Estimates, from a fitted model

For each compound: ML-estimated band gap [eV]; ML-estimated volume per atom [Å³]; ML-estimated thermal conductivity [W/(m K)]; ML-estimated linear thermal expansion coefficient [10⁻⁶/K]; ML-estimated Debye temperature [K]
CsS1.5Se0.5Sb = 2.09 33.3 0.65 28.9 140
Ga1.92Fe0.08O3 = 4.28 10.55 9 6.7 560
MnCl1.98Br0.02 = 5.41 23.5 2.5 21.0 230
CeGdS3 = 1.31 23.2 1.2 13.2 280
SrAg2GeSe4 = 1.38 25.3 0.51 15.5 180
RbCeSeN = 1.70 25.0 2.8 14.4 230
Sr0.8Ba0.2DyZnSe3 = 2.22 25.9 1.0 14.6 220
Ag3PSe3 = 1.99 22.8 0.31 17.4 130